Estimates, from a fitted model

ML-estimated high-frequency dielectric constant:
ZnNi2Sb2As2O11: 3.84
Sr10Fe3P6F8: 6.6